Machine-learning estimates, not calculations

- CuAu-I ordered InGaAs2 (P-4m2), B on In's site next to interstitial H, an ordered alloy: ML-estimated DFT-HSE06 binding energy (positive if they attract) (between neutral defects) 0.58 eV
- monoclinic ordered Hf0.5Zr0.5O2 (Pc), Hf(i)-N(O) associate, alloy in an ordered configuration: surrogate DFT-HSE06 binding energy (positive if they attract) (between neutral defects) 3.39 eV
- silicon-I, Cl(i)-Au(Si) associate: ML-predicted DFT-HSE06 binding energy (positive if they attract) (Au_Si(-1) + Cl_i(+1) → Au_Si–Cl_i(0)) 1.25 eV
- wurtzite gallium nitride (P63mc), F(N)-C(Ga) associate: ML-predicted DFT-HSE06 binding energy (positive if they attract) (Fermi level at the conduction band's bottom) 2.12 eV
- orthorhombic disilicon dinitride oxide (Cmc21), P(Si)-Cu(Si) associate: estimated DFT-HSE06 binding energy (positive if they attract) (Cu_Si(0) + P_Si(+1) → Cu_Si–P_Si(+1)) 0.6 eV
- monoclinic IGZO (P2/m), V(Zn)-Sr(Zn) associate, alloy in an ordered configuration: ML-estimated DFT-HSE06 binding energy (positive if they attract) (Fermi level at mid-gap) 0.45 eV
- monoclinic zirconia, V(Zr)-Sr(Zr) associate: estimated DFT-HSE06 binding energy (positive if they attract) (between neutral defects) 1.67 eV
- HfO2 (Pca21), Lu on Hf's site next to N on O's site: ML-estimated DFT-HSE06 binding energy (positive if they attract) (between neutral defects) 1.47 eV
- h-boron nitride, Na(i)-Zr(B) associate: ML-predicted DFT-HSE06 binding energy (positive if they attract) (Zr_B(0) + Na_i(+1) → Zr_B–Na_i(+1)) 1.05 eV
- 2H-MoS2 (P63/mmc), Al on Mo's site next to Zr on Mo's site: estimated DFT-HSE06 binding energy (positive if they attract) (between neutral defects) 0.1 eV
- zinc-blende ZnS (F-43m), K on Zn's site next to interstitial C: ML-DFT-HSE06 binding energy (positive if they attract) (K_Zn(-1) + C_i(-2) → K_Zn–C_i(-3)) -0.6 eV
- 4H-silicon carbide, Sn(Si)-Pt(Si) associate: ML-predicted DFT-HSE06 binding energy (positive if they attract) (Fermi level at the valence band's top) -0.03 eV
- corundum (alumina), Fe(Al)-Cl(O) associate: ML-estimated DFT-HSE06 binding energy (positive if they attract) (Cl_O(+1) + Fe_Al(-1) → Cl_O–Fe_Al(0)) 1.04 eV
- wurtzite ZnO (P63mc), interstitial F next to interstitial H: ML-predicted DFT-HSE06 binding energy (positive if they attract) (between neutral defects) 3.02 eV
- alpha-quartz SiO2 (P3221), interstitial Na next to interstitial Na: ML-DFT-HSE06 binding energy (positive if they attract) (Na_i(-1) + Na_i(+1) → Na_i–Na_i(0)) 2.23 eV
- cubic scandium oxide (Ia-3), complex formed by interstitial vanadium and Zr on the Sc site: surrogate DFT-HSE06 binding energy (positive if they attract) (Fermi level at mid-gap) -0.47 eV
- alpha-quartz GeO2 (P3121), P on O's site next to S on O's site: ML-predicted DFT-HSE06 binding energy (positive if they attract) (P_O(0) + S_O(0) → P_O–S_O(0)) 0.65 eV
- zinc-blende CdTe (F-43m), Re on Cd's site next to interstitial O: surrogate DFT-HSE06 binding energy (positive if they attract) (Re_Cd(0) + O_i(0) → Re_Cd–O_i(0)) 0.21 eV
- 2H-tungsten disulfide (P63/mmc), Zr(W)-I(S) associate: ML-estimated DFT-HSE06 binding energy (positive if they attract) (I_S(+1) + Zr_W(-1) → I_S–Zr_W(0)) 0.78 eV
- β-gallium oxide (C2/m), C(i)-V(Ga) associate: ML-estimated DFT-HSE06 binding energy (positive if they attract) (v_Ga(-2) + C_i(+2) → v_Ga–C_i(0)) 4.67 eV
- zinc-blende indium phosphide, Na(i)-P(In) associate: estimated DFT-HSE06 binding energy (positive if they attract) (Fermi level at the valence band's top) -0.66 eV
- 2H-aluminum nitride, Sn(Al)-B(Al) associate: surrogate DFT-HSE06 binding energy (positive if they attract) (B_Al(+1) + Sn_Al(+1) → B_Al–Sn_Al(+2)) -0.33 eV
- diamond-cubic Ge (Fd-3m), Mg on Ge's site next to Zn on Ge's site: surrogate DFT-HSE06 binding energy (positive if they attract) (Fermi level at the valence band's top) -0.1 eV
- bixbyite indium oxide, V(In)-La(In) associate: ML-estimated DFT-HSE06 binding energy (positive if they attract) (between neutral defects) 0.84 eV